Please note that all values here are machine-learned estimates of the indicated method's results, not actual calculations or measurements. Some random noise has been added.

The entry for Hf on a host lattice site with the W-on-Ge substitution as its nearest neighbour in Ge records the ML-predicted HSE06 pair stabilization energy (energy saved by combining two neutral defects into a neutral complex) as 1.40 eV.
Estimated neutral-pair binding energy (positive when the pair is more stable than its separate neutral parts) for Sb on the As sublattice next to one F atom in an interstitial position in zinc-blende GaAs (ML-predicted HSE06): 0.8 eV.
Density functional theory with ML-predicted r2SCAN+rVV10 puts the work of separation (relaxed, with the impurity staying on whichever surface gives the lower energy) for Sc(0001) in contact with TaN-ended TaN(0001) (ε-TaN structure) across an interface containing 1.14 ML of B (remark: this method has passed no lab check, and failed one on pairs that react) at 3.51 J/m².
At the ML-predicted HSE06 level, the binding energy for Se on the O sublattice adjacent to Sr occupying one Hf site in monoclinic HfO2 (remark: all defects neutral) is 1.66 eV.
System: the Ir2Si/SiGe(001) interface with the Cu interstitial (remark: an idealized interface); functional: ML-predicted r2SCAN; segregation energy per dopant atom: -1.9 eV.
For Ir(111) on ZnTiO3(0001) (ilmenite structure) with Mn at 6.8 atoms per nm² where the two meet (remark: not checked against measurements), the ML-predicted r2SCAN relaxed work of separation (cost per unit area of detaching the film, with the impurity on the more favourable face) is about 2.6 J/m².
The table lists the ML-predicted r2SCAN+rVV10 work of separation (relaxed, with the impurity staying on whichever surface gives the lower energy) for the Au(111)/NiSi2(110) (fluorite structure) interface with 2.4e14 F atoms per square centimetre (remark: this method has passed no lab check, and failed one on pairs that react) as 1.3 J/m².
ML-predicted r2SCAN+rVV10 | the Cu(111)/anti-CdI2-type Ta2C(01-12) stack with 2.9 atoms of N per square nanometre between the layers (remark: this method has passed no lab check, and failed one on pairs that react) | film-substrate work of separation (including relaxation, with the impurity remaining on the surface where it is more stable) | about 2.8 J/m²
The ML-predicted r2SCAN data give the work of separation after relaxation for the Sr(111)/ζ-Fe2N-type V2C(111) junction incorporating a sheet density of 6.0e14 S atoms per cm² (remark: not checked against measurements) as about 1.1 J/m2.
Our ML-predicted r2SCAN estimate of the energy of segregation (dopant at the optimal interface site minus dopant in the semiconductor) for Mg on a host lattice site at the interface of Si(001) with an overlayer of Zr6FeAl2 (remark: an idealized interface) is about -2.88 eV.
Turning to the Na interstitial at the interface that Ge(001) forms with HfGa2 (remark: an idealized interface), the ML-predicted r2SCAN best-site segregation energy amounts to about -1.1 eV.
What does ML-predicted HSE06 give for the complex binding energy (sum of the two neutral formation energies minus that of the neutral pair) of the 1NN complex of N on the O sublattice with a single F atom replacing O in LaAlO3 (R-3c)? 3.93 eV.
Based on ML-predicted HSE06, the neutral-pair binding energy (positive when the pair is more stable than its separate neutral parts) for Si at a site normally held by Zn as a nearest neighbour of Ti at a site normally held by Zn in ZnTe (F-43m) is estimated at 0.9 eV.
The ML-predicted HSE06 value of the defect-pair binding energy for Ru at a site normally held by Si with the Bi-on-Si substitution as its nearest neighbour in SiGe, ordered as zinc blende (the real alloy is random) (remark: all defects neutral) is 1.28 eV.
The ML-predicted r2SCAN functional places the segregation energy (dopant energy at the best interface site minus that inside the semiconductor) for the Au interstitial where Nb3Ge meets Si(001) (remark: an idealized interface) at about -3.4 eV.
